## TlRh<sub>2</sub>O<sub>4</sub> (Pnma)
ML-r²SCAN results
mean sound speed: 2.64 km/s